# Output of a DFT surrogate for real and hypothetical materials (not calculations)

Calculations on amorphous Se-In-Ge (18 at.% In and 8 at.% Ge, balance Se) with ML-r2SCAN+rVV10 (remark: a learned potential made the glass) yield a modulus of elasticity of 21.0 GPa.
Calculations on amorphous Si-O (5 at.% O, balance Si, 2.232 g/cc) with ML-r2SCAN+rVV10 (remark: a learned potential made the glass) yield a modulus of elasticity of 109 GPa.
With ML-r2SCAN+rVV10, we obtain for amorphous B-Si-H-O (23 at.% Si, 18 at.% H and 3 at.% O, balance B, 1.629 g/cc) (remark: a learned potential made the glass) a modulus of elasticity of 71 GPa.
Calculations on amorphous zirconium gallium niobium oxide (Zr0.84Ga0.1Nb0.06O1.98) with ML-r2SCAN+rVV10 (remark: a learned potential made the glass) yield a modulus of elasticity of 135 GPa.
Calculations on amorphous La68Zn22As10 oxide with ML-r2SCAN+rVV10 (remark: a learned potential made the glass) yield a modulus of elasticity of 78 GPa.
Calculations on amorphous Sb-Se-Te (33 at.% Se and 28 at.% Te, balance Sb) with ML-r2SCAN+rVV10 (remark: a learned potential made the glass) yield a modulus of elasticity of 20.0 GPa.
Calculations on amorphous Ti49Lu46Zr5 oxide with ML-r2SCAN+rVV10 (remark: a learned potential made the glass) yield a modulus of elasticity of 123 GPa.
Calculations on amorphous Ge-Te-Se (38 at.% Te and 18 at.% Se, balance Ge) with ML-r2SCAN+rVV10 (remark: a learned potential made the glass) yield a modulus of elasticity of 25.9 GPa.
With ML-r2SCAN+rVV10, we obtain for amorphous Ti90Hf10 oxide (remark: a learned potential made the glass) a modulus of elasticity of 128 GPa.
With ML-r2SCAN+rVV10, we obtain for amorphous aluminum niobium yttrium oxide (Nb/(Al+Nb+Y) = 0.33, Y/(Al+Nb+Y) = 0.09) (remark: a learned potential made the glass) a modulus of elasticity of 121 GPa.
Calculations on amorphous Ge55Al7Te30S8 with ML-r2SCAN+rVV10 (remark: a learned potential made the glass) yield a modulus of elasticity of 44.5 GPa.
With ML-r2SCAN+rVV10, we obtain for amorphous lanthanum indium tin zinc oxide (In/(La+In+Sn+Zn) = 0.23, Sn/(La+In+Sn+Zn) = 0.23, Zn/(La+In+Sn+Zn) = 0.13) (remark: a learned potential made the glass) a modulus of elasticity of 94 GPa.
Calculations on amorphous BBaON (35.1 at.% B, 12.3 at.% Ba, 27.9 at.% O and 24.7 at.% N) with ML-r2SCAN+rVV10 (remark: a learned potential made the glass) yield a modulus of elasticity of 50.9 GPa.
Calculations on amorphous Si-Te-Hf-P (36 at.% Te, 17 at.% Hf and 9 at.% P, balance Si) with ML-r2SCAN+rVV10 (remark: a learned potential made the glass) yield a modulus of elasticity of 41.7 GPa.
Calculations on amorphous Mo59Si15B26 with ML-DFT (r2SCAN) (remark: a learned potential made the glass; the modulus is about 15% above a fully relaxed glass's) yield a modulus of elasticity of 237 GPa.
With ML-r2SCAN+rVV10, we obtain for amorphous SiMgBON (23.1 at.% Si, 17 at.% Mg, 3.5 at.% B, 32.1 at.% O and 24.2 at.% N) (remark: a learned potential made the glass) a modulus of elasticity of 138 GPa.